## C1 N1 Sc1 Y3 [P6₃mc]
ML-r²SCAN results
shear modulus: 41.8 GPa

## Ag1 Cl6 Na1 Sn1 [P4₂nm]
ML-r²SCAN results
electron effective mass m*: 0.57 m0